# Learned estimates of DFT results for possibly hypothetical materials (not calculations)

When P migration by the vacancy mechanism in C5H8O7P2S2 (C2/c) (charge: 2, path: the easiest) is calculated with ML-HSE06 on a learned potential's paths, the migration barrier is 1.64 eV.
When C vacancy (V_C) diffusion in C₁₆H₁₅NO₃S₂ (P1, #1) (ion charge: 2, path: the easiest) is calculated with ML-HSE06 on a learned potential's paths, the migration barrier is 0.94 eV.
We ran ML-r2SCAN on a learned potential's paths on interstitial O diffusion in Pb₂OsO₆ (P2₁/c, #14) (path: the easiest) and found that its migration barrier is 0.85 eV.
We ran ML-r2SCAN on a learned potential's paths on Ge vacancy (V_Ge) diffusion in AuGe₄ (Ccce, #68) (path: the easiest) and found that its migration barrier is 0.31 eV.
When interstitial Ca diffusion in dicalcium silicate (Pnma, #62) (ion charge: 2, path: the easiest) is calculated with ML-r2SCAN on a learned potential's paths, the migration barrier is 0.73 eV.
We ran ML-HSE06 on a learned potential's paths on Lu vacancy (V_Lu) diffusion in lutetium niobate (C2/c, #15) (ion charge: 3, path: the easiest) and found that its migration barrier is 3.11 eV.
We ran ML-r2SCAN on a learned potential's paths on interstitial Ge diffusion in Ta₄FeGe (P4/mcc, #124) (path: the easiest) and found that its migration barrier is 1.07 eV.
We ran ML-HSE06 on a learned potential's paths on O vacancy (Vac_O) diffusion in SnV₂O₅ (Pmmn, #59) (ion charge: -2, path: the easiest) and found that its migration barrier is 0.68 eV.
We ran ML-r2SCAN+U+rVV10 on a learned potential's paths on O migration by the vacancy mechanism in Sr2BeO3 (Cmce) (charge: -2, path: the easiest) and found that its migration barrier is 0.67 eV.
We ran ML-r2SCAN on a learned potential's paths on Sc migration by the vacancy mechanism in LaScTe3 (P-1) (charge: 2, path: the easiest) and found that its migration barrier is 1.42 eV.
We ran ML-HSE06 on a learned potential's paths on interstitial Zn diffusion in ordered ZnTe₀.₁₂₅Se₀.₈₇₅ (F4̄3m, #216) (ion charge: 2, path: the easiest) and found that its migration barrier is 0.58 eV.
We ran ML-HSE06 on a learned potential's paths on H migration by the vacancy mechanism in OH2 (R-3m) (charge: -1, path: the easiest) and found that its migration barrier is 0.24 eV.
We ran ML-r2SCAN+rVV10 on a learned potential's paths on Ca vacancy (V_Ca) diffusion in Ca₉Sn₅ (R3̄, #148) (ion charge: -2, path: the easiest) and found that its migration barrier is 0.55 eV.
When Zr vacancy (V_Zr) diffusion in zirconium (P6/mmm, #191) (path: the easiest) is calculated with ML-r2SCAN on a learned potential's paths, the migration barrier is 0.52 eV.
We ran ML-r2SCAN on a learned potential's paths on In migration by the interstitial mechanism in NaInSn2 (P212121) (path: the easiest) and found that its migration barrier is 0.29 eV.
When As vacancy (V_As) diffusion in ordered In₀.₇₅Ga₀.₂₅As (P4̄3m, #215) (ion charge: -3, path: the easiest) is calculated with ML-r2SCAN+rVV10 on a learned potential's paths, the migration barrier is 1.55 eV.
We ran ML-HSE06 on a learned potential's paths on interstitial Sr diffusion in Sr₂InGaO₅ (P6₃/mmc, #194) (ion charge: 2, path: the easiest) and found that its migration barrier is 0.53 eV.
When Na vacancy (V_Na) diffusion in Na₂Ho₂Ga₂TeO₁₀ (P1, #1) (ion charge: 1, path: the easiest) is calculated with ML-r2SCAN on a learned potential's paths, the migration barrier is 1.04 eV.
We ran ML-r2SCAN on a learned potential's paths on As migration by the interstitial mechanism in CaIn2As2 (R-3m) (charge: 2, path: the easiest) and found that its migration barrier is 0.59 eV.
When N vacancy (Vac_N) diffusion in VN₄ (C2/c, #15) (path: the easiest) is calculated with ML-r2SCAN on a learned potential's paths, the migration barrier is 0.74 eV.
We ran ML-r2SCAN on a learned potential's paths on Ru migration by the vacancy mechanism in WRu3 (P-6m2) (path: the easiest) and found that its migration barrier is 1.75 eV.
We ran ML-r2SCAN on a learned potential's paths on interstitial B diffusion in Co₂B₃ (Cmcm, #63) (path: the easiest) and found that its migration barrier is 1.08 eV.
When O vacancy (V_O) diffusion in Np₂O₂Te (I4/mmm, #139) (ion charge: 3, path: the easiest) is calculated with ML-HSE06 on a learned potential's paths, the migration barrier is 1.14 eV.
We ran ML-HSE06 on a learned potential's paths on Ba vacancy (V_Ba) diffusion in Ba₂MgCl₆ (P3̄, #147) (ion charge: 1, path: the easiest) and found that its migration barrier is 1.36 eV.